Approximate values from a learned model for possibly hypothetical materials (not first-principles results).

ML-r2SCAN+rVV10 predicts that CaMnNiSb2 (C2) has an imaginary part of the interband dielectric function at 0.75 eV of 19.6.

ML-r²SCAN predicts that tetragonal calcium silver arsenide CaAg₂As₂ (I4/mmm) has an imaginary part of the interband dielectric function at 0.75 eV of 16.9.

ML-r²SCAN predicts that Hf2PdPt3Sb4 (P-4m2) has an imaginary part of the interband dielectric function at 0.75 eV of 35.8.

ML-r²SCAN predicts that orthorhombic NNi₂ (Immm) has an imaginary part of the interband dielectric function at 0.75 eV of 32.1.

ML-r²SCAN gives tetragonal intermetallic SrIrPtGa₂ (P4/nmm) an imaginary part of the interband dielectric function at 0.75 eV of 42.7.

ML-r²SCAN predicts that tetragonal Hg₇Ti₁₀C₃N₃ (P4/mmm) has an imaginary part of the interband dielectric function at 0.75 eV of 42.4.

ML-r²SCAN predicts that BaZn2In9Cu3Au5 (Cm) has an imaginary part of the interband dielectric function at 0.75 eV of 80.

ML-r²SCAN gives hexagonal intermetallic Zr₃Co₂Pd₃ (P-62m) an imaginary part of the interband dielectric function at 0.75 eV of 48.8.